Please note that all values here are machine-learned estimates of the indicated method's results, not actual calculations or measurements. Some random noise has been added.

Checked the surrogate HSE06 pair binding energy (energy of the isolated neutral defects minus that of the neutral pair) for vanadium at a site normally held by Mg and a single Na atom replacing Mg side by side in rock-salt MgO and got about 5.2 eV.
Q: What is the surrogate r2SCAN bulk-to-interface segregation energy for an interstitial B atom where NbSi2 meets SiGe(001) (remark: an idealized interface)? A: -3.7 eV.
Density functional theory with surrogate HSE06 puts the neutral-pair binding energy (positive when the pair is more stable than its separate neutral parts) for rutile TiO2 in which the V_Ti defect has captured one C atom in an interstitial position at 6.6 eV.
The interfacial work of separation (both surfaces relaxed, impurity retained by the one that binds it more strongly) obtained with surrogate r2SCAN for TaN(001) (rock salt structure) covered first with 3.1 atoms/nm² of S and then with Ni(111) (remark: not checked against measurements) is about 1.9 J/m².
For the relaxed separation work for Cr(110)/Ta2O5(111) (B-type pentoxide structure) with a sheet density of 8.0e14 C atoms per cm² between film and substrate (remark: not checked against measurements), the surrogate r2SCAN value is 0.24 J/m2.
We consider Pt(111) on SiO2(001) (α-cristobalite structure) with Mg impurities at 1.0e15 cm⁻² where the two meet (remark: not checked against measurements), for which the surrogate r2SCAN work of separation after relaxation is 1.9 J/m².
